Estimated by a model fitted to DFT

Calculations on Nb3Si(100) on Nb3Te(100) with estimated r²SCAN+rVV10 yield a work of separation of 4.6 J/m².
With estimated r²SCAN+rVV10, we obtain for indium phosphide (110) on Bi2GeTe4(0001) a work of separation of 0.2 J/m².
With estimated r²SCAN+rVV10, we obtain for nickel(001) bonded to Zr-ended strontium zirconate (010) (remark: this method failed a lab check: a work of adhesion's change between two substrates) a work of separation of 1.8 J/m².
With estimated r²SCAN+rVV10, we obtain for P63/mmc Ta2GaC(0001) on R-3 In6WO12(11-20) (remark: this method failed a lab check: work of separation) a work of separation of 3.2 J/m².
With estimated r²SCAN+rVV10, we obtain for Ca3PN(110) on iridium triantimonide (110) a work of separation of 1.7 J/m².
Calculations on titanium disilicide (111) [Fddd] on titanium monosilicide (210) with estimated r²SCAN+rVV10 yield a work of separation of 2.7 J/m².
With estimated r²SCAN+rVV10, we obtain for strontium(10-11) on lithium(110) a work of separation of 0.8 J/m².
Calculations on CuPd(110) bonded to magnesium oxide (110) with estimated r²SCAN+rVV10 (remark: this method failed a lab check: a work of adhesion's change between two substrates) yield a work of separation of 2 J/m².
With estimated r²SCAN+rVV10, we obtain for Cmcm BaPd(010) on Pnma CaTiO3(001) (remark: this method failed a lab check: work of separation) a work of separation of 0.8 J/m².
Calculations on Mo3B2(201) on FeNi3(110) with estimated r²SCAN+rVV10 yield a work of separation of 4.8 J/m².
Calculations on copper(110) on potassium auride oxide (100) with estimated r²SCAN+rVV10 (remark: this method failed a lab check: work of separation) yield a work of separation of 1 J/m².
Calculations on R-3m KErS2(0001) on C2/c LaNbO4(22-1) with estimated r²SCAN+rVV10 yield a work of separation of 0.3 J/m².